tetragonal Be3 Co2 Hf3 Sc8 Zn3 Zr3 (No. 134) / ML-r²SCAN / E-modulus: 123 GPa